Crystal; Symmetry; Case; Functional; Result
tetragonal Ni₅PtZn₂; I4/mmm, no. 139; (110) face; ML-RPBE; C adsorption energy (RPBE) 1.90 eV
monoclinic YGa₃P₂; C2/m, no. 12; (113̄) face; ML-DFT-r2SCAN; r²SCAN ΔE_ads(O) -1.00 eV
orthorhombic Hf₂₁Zr₃WN₁₉; Aea2, no. 41; (010) face; an ML model of the study of adsorption in HSE06+D4 (starting from r2SCAN's structures); E_ads of NH₃ (HSE06+D4) -1.53 eV
cubic VFe₃; F4̄3m, no. 216; (311) face; ML-RPBE; H adsorption energy (RPBE) -0.64 eV